C$_{18}$H$_{4}$N$_{2}$O$_{4}$ (P2$_{1}$/c)
functional: ML-r²SCAN
remark: without LO-TO splitting
highest optical phonon frequency at Γ: 3040 cm^-1